Machine-learning estimates, not calculations

crystal; symmetry; case; theory; remark; result
anatase TiO2; -; Lu on Ti's site next to a vacancy of O; ML-estimated HSE06; -; binding energy, neutral complex from neutral partners 2.84 eV
monoclinic HfO2; P21/c; Nb on Hf's site next to Zr on Hf's site; ML-HSE06; -; fixed-charge binding energy (q = 0) 0 eV
rutile SnO2; -; single F interstitial in the first coordination shell of the Cu_i defect; estimated HSE06; -; pair binding energy at total charge 0 0.84 eV
diamond-cubic Ge; Fd-3m; W_Ge substitutional defect as a nearest neighbour of Si on the Ge sublattice; ML-predicted HSE06; -; neutral binding energy -0.05 eV
wurtzite GaN; -; first-neighbour pair formed by interstitial Li and the F interstitial; ML-predicted HSE06; -; binding energy of the +2 complex 0.01 eV
Al2O3; -; Mn interstitial carrying total charge +2, corundum; surrogate r2SCAN; -; activation energy for migration 3.51 eV
C; Fd-3m; Al substituting for C paired with Ga at a C site; estimated HSE06; -; binding energy with the Fermi level at the valence band's top 3.51 eV
bixbyite In2O3; Ia-3; Li on In's site next to P on In's site; surrogate HSE06; shallow levels aren't counted; transition level above valence band (+1/0) 0.82 eV